Bi (0001) contact to monolayer ZrNCl by ML-r²SCAN+rVV10 -> energy per unit area to separate the interface into unrelaxed slabs 0.21 J m-2
ZrSiS contact to monolayer BiOI by ML-r²SCAN+rVV10 -> energy per unit area to separate the interface into unrelaxed slabs 0.25 J m-2
Cu (110) contact to monolayer SnS by ML-r²SCAN+rVV10 -> energy per unit area to separate the interface into unrelaxed slabs 1.42 J m-2
Zn (0001) contact to monolayer BiOI by ML-r²SCAN+rVV10 -> energy per unit area to separate the interface into unrelaxed slabs 0.32 J m-2
As (011̄2) contact to monolayer GaTe by ML-r²SCAN+rVV10 -> energy per unit area to separate the interface into unrelaxed slabs 0.28 J m-2
Ni (100) contact to monolayer PtS₂ by ML-r²SCAN+rVV10 -> energy per unit area to separate the interface into unrelaxed slabs 2.09 J m-2
NbN (100) contact to monolayer SnSe by ML-r²SCAN+rVV10 -> energy per unit area to separate the interface into unrelaxed slabs 1.52 J m-2
Hf (101̄0) contact to monolayer SnO by ML-r²SCAN+rVV10 -> energy per unit area to separate the interface into unrelaxed slabs 2.34 J m-2
Tl (0001) contact to monolayer SnS by ML-r²SCAN+rVV10 -> energy per unit area to separate the interface into unrelaxed slabs 0.49 J m-2
monolayer GeSe on Pt(110) by ML-r²SCAN+rVV10 -> energy per unit area to separate the interface into unrelaxed slabs 3.64 J m-2
Ag (100) contact to monolayer PtSe₂ by ML-r²SCAN+rVV10 -> energy per unit area to separate the interface into unrelaxed slabs 0.91 J m-2
Cd (0001) contact to monolayer PtSe₂ by ML-r²SCAN+rVV10 -> energy per unit area to separate the interface into unrelaxed slabs 0.57 J m-2
monolayer α-In2Se3 (tetrahedral In down) on TaN(100) by ML-r²SCAN+rVV10 -> energy per unit area to separate the interface into unrelaxed slabs 2.85 J m-2
monolayer InSe on Cr(110) by ML-r²SCAN+rVV10 -> energy per unit area to separate the interface into unrelaxed slabs 4.02 J m-2
Os (101̄0) contact to monolayer α-In₂Se₃ (tetrahedral In down) by ML-r²SCAN+rVV10 -> energy per unit area to separate the interface into unrelaxed slabs 4.05 J m-2
Rh (111) contact to monolayer WSSe (Se side down) by ML-r²SCAN+rVV10 -> energy per unit area to separate the interface into unrelaxed slabs 1.23 J m-2